Machine-learning estimates, not calculations

| formula | space group | case | method | remark | result |
|---|---|---|---|---|---|
| m-HfO2 | - | Ag substitutional on Hf next to a N substitutional on O (Ag_Hf–N_O) | ML-HSE | shallow levels aren't counted | transition level above valence band (+2/+1) 1.59 eV |
| zinc-blende GaP | F-43m | Te on P's site next to Ti on Ga's site | ML-HSE | shallow levels aren't counted | transition level above valence band (+1/0) 1.35 eV |
| cubic Y2O3 | Ia-3 | Nb on Y's site next to interstitial O | ML-HSE | shallow levels aren't counted | transition level above valence band (0/-1) 4.09 eV |
| α-Al2O3 | R-3c | Ga on Al's site next to Sb on Al's site | surrogate HSE | shallow levels aren't counted | transition level above valence band (+2/0) 4.57 eV |
| AlN | - | Hf substitutional on Al next to a Lu substitutional on Al (Hf_Al–Lu_Al) | ML-HSE | shallow levels aren't counted | transition level above valence band (+1/0) 4.51 eV |
| ZnO | - | In substitutional on Zn next to a Re substitutional on Zn (In_Zn–Re_Zn) | ML-HSE | shallow levels aren't counted | transition level above valence band (+3/+2) 1.52 eV |
| 4H-SiC | P63mc | Cl on C's site next to Sc on Si's site | ML-predicted HSE | shallow levels aren't counted | transition level above valence band (-1/-2) 3.11 eV |
| anatase TiO2 | I41/amd | As on Ti's site next to Cu on Ti's site | ML-HSE | shallow levels aren't counted | transition level above valence band (0/-1) 1.75 eV |
| Si | - | single vacancy next to vanadium in an interstitial position | estimated HSE | shallow levels aren't counted | transition level above valence band (+1/0) 0.35 eV |
| 2H-WSe2 | - | Mg substitutional on W next to K in an interstitial position (Mg_W–K_i) | estimated HSE | shallow levels aren't counted | transition level above valence band (+1/0) 0.14 eV |
| InGaZnO4 | No. 10 | Y substitutional on Ga next to a missing In atom (Y_Ga–v_In), ordered alloy | estimated HSE | shallow levels aren't counted | transition level above valence band (+1/0) 0.76 eV |
| AlAs | - | N substitutional on As next to a Te substitutional on As (N_As–Te_As) | ML-predicted HSE | shallow levels aren't counted | transition level above valence band (+1/-1) 2.09 eV |